ML-DFT-r2SCAN gives NaLi2PS4 (space group I-42m) a conduction-band effective mass of 0.65 m₀.
ML-r2SCAN+rVV10 predicts that bilayer Ta2MnSe6 (remark: this method failed a lab check) has a work of separation W_sep of 0.337 J/m2.
ML-RPBE gives a (120)-oriented surface of Zr8Sn (space group Fdd2) a DFT-RPBE COOH adsorption energy of -2.55 eV.
ML-DFT-r2SCAN gives the (100) surface of Hf2TaO5N (space group I41md) an IP of 6.33 eV.
ML-r2SCAN+rVV10 gives Al26Cu19C55 glass (at.%, 2.510 g/cc) (remark: a learned potential made the glass) a ΔE_form of 0.31 eV atom⁻¹.
ML-revTPSS predicts that MoTc2Si (space group Fm-3m) has a formation enthalpy of -0.30 eV atom⁻¹.
ML-r2SCAN+rVV10 predicts that Ba2Sr2As2O (space group I4/mmm) (at 300 K) has a κ_L (isotopically pure) of 2.15 W m-1 K-1.
an ML model of an optimally tuned hybrid with spin-orbit coupling predicts that AgNbO3 (space group Pmc2_1) has an estimated E_g of 3.32 eV.
ML-DFT-HSE06 gives Li2SiC5N6 (space group P222_1) an estimated E_g of 5.87 eV.
ML-HSE06 + SOC predicts that magnesium selenide/Cd0.125Mg0.875Se0.4375Te0.5625, coherently strained to (001)-oriented GaSb (remark: this method failed a lab check) has a barrier height for electrons going from the first layer to the second layer of 0.10 eV.
ML-r2SCAN+rVV10 predicts that Cd2Cu3P3Cl4 (space group P2/m) (300 K) has a κ_L (isotopically pure) of 1.24 W m-1 K-1.
ML-r2SCAN with HSE06 band edges predicts that VPt2 on top of zinc oxide (000-1) (remark: this method failed a lab check) has an n-type SBH of 0.25 eV.